Compound, Functional, Remark, Result
rhombohedral TlBiTe₂(0001)/trigonal GaPO₄(10-12) heterojunction, ML-r²SCAN+rVV10 with HSE06 band edges, -, valence band offset Ev(TlBiTe₂) − Ev(GaPO₄) 3.90 eV
tetragonal RbAgO(110)/cubic InP(110) heterojunction, ML-r²SCAN+rVV10 with HSE06 band edges, -, valence band offset Ev(RbAgO) − Ev(InP) -0.68 eV
B1 KI(100)/TiO₂(110) [P4₂/mnm] heterojunction, ML-r²SCAN+rVV10 with HSE06 band edges, -, valence band offset Ev(KI) − Ev(TiO₂) 1.53 eV
cubic NaF(100)/trigonal Pr₂O₃(0001) heterojunction, ML-r²SCAN+rVV10 with HSE06 band edges, 4f levels left out, valence band offset Ev(NaF) − Ev(Pr₂O₃) -3.02 eV
cubic GaSb(110)/rhombohedral Ba₂BiSbO₆(01-12) heterojunction, ML-r²SCAN+rVV10 with HSE06 band edges, -, valence band offset Ev(GaSb) − Ev(Ba₂BiSbO₆) 1.43 eV
hexagonal AlN(10-10)/tetragonal Sr₃Ti₂O₇(001) heterojunction, ML-r²SCAN+rVV10 with HSE06 band edges, -, valence band offset Ev(AlN) − Ev(Sr₃Ti₂O₇) 1.34 eV
half-Heusler HoNiSb(110)/orthorhombic BaB₂Se₆(001) heterojunction, ML-r²SCAN+rVV10 with HSE06 band edges, 4f levels left out, valence band offset Ev(HoNiSb) − Ev(BaB₂Se₆) 1.42 eV
rhombohedral Fe₂O₃(01-12)/monoclinic MnPS₃(001) heterojunction, ML-r²SCAN+rVV10 with HSE06 band edges, -, valence band offset Ev(Fe₂O₃) − Ev(MnPS₃) 0.26 eV
orthorhombic SrZrO₃(101)/orthorhombic SrCaGe(001) heterojunction, ML-r²SCAN+rVV10 with HSE06 band edges, -, valence band offset Ev(SrZrO₃) − Ev(SrCaGe) -4.40 eV
"tetragonal Si₃Ge(112) [diamond structure (110)]/cubic ZnS(100) heterojunction, coincidence cell 2", ML-r²SCAN+rVV10 with HSE06 band edges, -, valence band offset Ev(Si₃Ge) − Ev(ZnS) 1.77 eV
Fm-3m RbBr(100) on I4/mmm Ca4As2O(001), ML-r²SCAN+rVV10 with HSE06 band edges, -, valence band offset Ev(RbBr) − Ev(Ca₄As₂O) -3.44 eV
I41/a SrWO4(001) on Fm-3m RbH(110), ML-r²SCAN+rVV10 with HSE06 band edges, -, valence band offset Ev(SrWO₄) − Ev(RbH) -2.89 eV
P21/m ZrSe3(001) on P2/c ScTaO4(110), ML-r²SCAN+rVV10 with HSE06 band edges, -, valence band offset Ev(ZrSe₃) − Ev(ScTaO₄) 1.87 eV
rock-salt TbN(100)/orthorhombic CaH₂(100) heterojunction, ML-r²SCAN+rVV10 with HSE06 band edges, 4f levels left out, valence band offset Ev(TbN) − Ev(CaH₂) 1.47 eV
F-43m BAs(110) on P-421m BaSe3(100), ML-r²SCAN+rVV10 with HSE06 band edges, -, valence band offset Ev(BAs) − Ev(BaSe₃) 0.68 eV
"tetragonal AgAlSe₂(101)/cubic Si(110) heterojunction, coincidence cell 4", ML-r²SCAN+rVV10 with HSE06 band edges, -, valence band offset Ev(AgAlSe₂) − Ev(Si) -0.93 eV